ML-DFT-HSE06 gives BaTiAs2 (R3m) a predicted electronic band gap E_g with SOC included of 0.0 eV.

ML-DFT-HSE06 predicts that Bi3PSe3 (P2_1/m) has a predicted electronic band gap E_g with SOC included of 0.1 eV.

ML-DFT-r2SCAN gives CsZr2ScMo4O18 (Cmmm) a predicted electronic band gap E_g with SOC included of 3.5 eV.

ML-DFT-r2SCAN predicts that Sr2Pd3Ga9 (I4mm) has a predicted electronic band gap E_g with SOC included of 0.0 eV.